Zr13Zn2 (P-1), (012) surface by ML-r2SCAN meta-GGA -> r²SCAN adsorption energy of O -3.68 eV
NpNi8 (I4/mmm), (301) surface by an ML model of the study of adsorption in HSE06+D4 (starting from r2SCAN's structures) -> energy of adsorption of OH from the D4-corrected HSE06 hybrid functional -1.08 eV
As2Mg12Ni15P2(0 1 0) (#10) by ML-r2SCAN meta-GGA -> r²SCAN adsorption energy of H -0.84 eV
Pt23Y6(1 0 0) (#225) by ML-r2SCAN meta-GGA -> r²SCAN adsorption energy of H -0.91 eV
Co8Rh9(1 0 0) (#1) by ML-RPBE -> RPBE adsorption energy of H -0.44 eV
In3LaSb4(1 0 2) (#121) by an ML model of the study of adsorption in HSE06 (starting from r2SCAN+rVV10's structures) -> E_ads of NH3 (HSE06) -0.92 eV
N2NiSmY(1 0 1) (#62) by an ML model of the study of adsorption in HSE06 (starting from r2SCAN's structures) -> HSE06-calculated sulfur adsorption energy ΔE_S -2.54 eV
Co6Fe2B (Amm2), (011) surface by ML-r2SCAN meta-GGA -> r²SCAN adsorption energy of O -0.86 eV
Lu3PtC (Cmcm), (011) surface by an ML model of the study of adsorption in HSE06+D4 (starting from r2SCAN's structures) -> energy of adsorption of sulfur from D4-corrected HSE06 -3.61 eV
TbGeSb (Cmcm), (010) surface by ML-RPBE -> RPBE adsorption energy of N 0.28 eV
B2Si5W3(0 1 1) (#2) by an ML model of the study of adsorption in HSE06 (starting from r2SCAN+rVV10's structures) -> E_ads of CO (HSE06) -1.60 eV
arsenic anhydride(1 0 0) (#15) by an ML model of the study of adsorption in HSE06+D4 (starting from r2SCAN+rVV10's structures) -> energy of adsorption of oxygen from D4-corrected HSE06 3.93 eV
LaN2(1 1 1) (#15) by ML-RPBE -> adsorption energy of OH calculated with the RPBE functional -1.03 eV
Sc2V3Si4 (P21/c), (010) surface by ML-BEEF-vdW, on RPBE's structures -> adsorption energy ΔE_ads of OOH calculated with the BEEF-vdW functional 1.55 eV
Mg6CoGa2 (Imm2), (112) surface by ML-r2SCAN meta-GGA -> r²SCAN adsorption energy of O -2.05 eV
BeHg2S3(1 0 0) (#36) by ML-RPBE -> adsorption energy of OH calculated with the RPBE functional 1.28 eV